Approximate values from a learned model (not first-principles results).

Within ML-r2SCAN+rVV10, Tl7K2Pt2B4I5 (C2/m) is found to have a shear modulus G of 9.2 GPa.

Within ML-r2SCAN+rVV10 with HSE06 band edges, I41/amd HfSiO4 (100) with a C2/c Y2SiO5 (10-1) overlayer is found to have a valence band offset (film relative to the substrate) of 0.47 eV.